{"formula": "monoclinic GaBrCl", "sg": "C2/m", "xc": "ML-r²SCAN", "electronic contribution to the dielectric constant from r2SCAN": 3.48}
{"formula": "tetragonal Na₂FeGe₂S₄", "sg": "I4₁md", "xc": "ML-r²SCAN", "high-frequency dielectric constant": 6.59}
{"formula": "triclinic gallium ruthenium oxide (GaRuO₃)", "sg": "P1̄", "xc": "ML-HSE", "high-frequency dielectric constant": 6.32}
{"formula": "monoclinic Ta₂Cu₄Ag₂Te₆S₇", "sg": "Pc", "xc": "ML-r²SCAN", "electronic contribution to the dielectric constant from r2SCAN": 10.1}
{"formula": "K2CeAs2O6", "sg": "C2/c", "xc": "ML-HSE", "high-frequency dielectric constant": 3.37}
{"formula": "triclinic CsTlCaSi₄O₁₀", "sg": "P1̄", "xc": "ML-HSE", "high-frequency dielectric constant": 2.67}
{"formula": "monoclinic CsVSBr₄", "sg": "C2", "xc": "ML-r²SCAN", "electronic contribution to the dielectric constant from r2SCAN": 4.39}
{"formula": "SrCu2O3", "sg": "Cc", "xc": "ML-r²SCAN", "high-frequency dielectric constant": 6.00}